Approximate values from a learned model for possibly hypothetical materials.

ML-r2SCAN+rVV10 predicts that MgGa2Se4 (magnesium gallium selenide) [No. 121] (at 300 K) has a τ_median of heat-conducting phonons of 29.9 ps.
ML-r2SCAN+rVV10 predicts that SnSe3 (tin selenide) [No. 11] (at 300 K) has a τ_median of heat-conducting phonons of 5.1 ps.
ML-DFT-r2SCAN gives ZnRuMoO6 (zinc ruthenium molybdenum oxide) [No. 163] (at 300 K) a τ_median of heat-conducting phonons of 3.78 ps.
ML-DFT-r2SCAN gives Nd3WO9In [No. 173] (at 300 K) a τ_median of heat-conducting phonons of 11.4 ps.
ML-r2SCAN+rVV10 gives K2WS4 (potassium tungsten sulfide) [No. 62] (at 300 K) a τ_median of heat-conducting phonons of 2.97 ps.
ML-DFT-r2SCAN gives Sr3Ge2Fe6O16 [No. 2] (at 300 K) a τ_median of heat-conducting phonons of 6.8 ps.
ML-DFT-r2SCAN gives Y2MnLaS6 [P21/c] (at 300 K) a τ_median of heat-conducting phonons of 5.0 ps.
ML-r2SCAN+rVV10 predicts that MnLa3BSe7 [No. 173] (at 300 K) has a τ_median of heat-conducting phonons of 11.7 ps.
ML-r2SCAN+rVV10 gives KGaTe2 (potassium gallium telluride) [No. 140] (at 300 K) a τ_median of heat-conducting phonons of 10.6 ps.
ML-r2SCAN+rVV10 predicts that Ca24SbAs7N8 [No. 62] (at 300 K) has a τ_median of heat-conducting phonons of 4.08 ps.
ML-DFT-r2SCAN gives FeBi2S4 (iron bismuth sulfide) [No. 62] (at 300 K) a τ_median of heat-conducting phonons of 13.9 ps.
ML-DFT-r2SCAN predicts that ordered Ga0.75Al0.25P [No. 215] (at 300 K) has a τ_median of heat-conducting phonons of 164 ps.